Within ML-r²SCAN+rVV10 with HSE06 band edges, SrSiO3(100) grown on perovskite CaSnO3(001) is found to have a valence offset (film less substrate) of -0.40 eV.

Within ML-DFT (r2SCAN), a-SiAlYON (23.4 at.% Si, 10.7 at.% Al, 4.2 at.% Y, 46.9 at.% O and 14.8 at.% N) (remark: a learned potential made the glass) is found to have a formation energy of -2.55 eV/atom.